| compound | symmetry | functional | predicted band gap [eV] |
|---|---|---|---|
| TiFe₃SiPt₁₀ | P4/mmm, no. 123 | ML-DFT-r2SCAN | 0.00 |
| La2Al4GaNiPd2 | Imm2 | ML-DFT-r2SCAN | 0.00 |